A fitted model's guesses for materials that may not exist (not calculations)

formula  symmetry  case  theory  remark  result
Sc3Al  Pm-3m  Al and Sc on each other's sites, charge: 0  ML-DFT-r2SCAN  -  energy to exchange two nearby atoms 1.50 eV
NaAgSiF6  P312, #149  -  ML-DFT-r2SCAN  -  hole mass 16.5 m_e
(10-17)-oriented Nb2CO2 surface  R-3m, #166  -  ML-DFT-r2SCAN  -  work function 4.48 eV
V3Ge/indium arsenide (100) interface  -  -  ML-r2SCAN with HSE06 band edges  this method failed a lab check  electron barrier -0.31 eV
ordered In0.75Ga0.25N  Cm, #8  magnesium atom occupying an indium lattice site  ML-r2SCAN with HSE06 band edges  further charges may be stable  transition level above valence band (0/-1) 0.05 eV
F-43m beryllium sulfide (110)/Ia-3 yttrium oxide (110) interface  -  -  ML-r2SCAN+rVV10  this method failed a lab check  work of separation 1.73 J/m²
CaAgRbCl4  P21/m, #11  -  ML-r2SCAN+rVV10  -  hole mass 2.55 m_e
HgAgRhGe  F-43m, #216  -  ML-DFT-HSE06  -  predicted band gap 0.00 eV
Au2SrGeSe3S  P1, #1  temp. 300 K  ML-r2SCAN+rVV10  -  isotopically pure lattice thermal conductivity 0.80 W/(m K)
FrSeO2Cl  P21/m, #11  hydrogen at an interstitial site  an ML model of the study of a defect (r2SCAN, against HSE06's band edges)  further charges may be stable  defect's formation energy in mid-gap, under the growth that favours it 0.90 eV
a-SiLaYTiON (19 at.% Si, 11.5 at.% La, 7.5 at.% Y, 1.6 at.% Ti, 41.7 at.% O and 18.7 at.% N)  -  -  an ML model of a learned potential  -  density 4.52 g/cm³
NaNbO3/LaAl0.5In0.5O3 on LaSc0.25In0.75O3(001)  -  -  an ML model of a dielectric-dependent hybrid + SOC  this method failed a lab check  hole barrier from the first layer into the second 0.34 eV
a-Si0.8Be0.2O1.8/gallium nitride interface  -  -  ML-r2SCAN with hybrid band edges  a learned potential made the glass; this method failed a lab check  electron barrier 4.10 eV
Ti2Pt3Ag  Pmc21  (010) surface  ML-RPBE  -  adsorption energy of O by RPBE -0.88 eV
AuBiSe2  R-3m, #166  -  ML-r2SCAN+rVV10  -  mean electron effective mass 0.233 electron masses
Ga3Ru4Mo  Im-3m, #229  -  ML-DFT-r2SCAN  -  plasma frequency 4.06 eV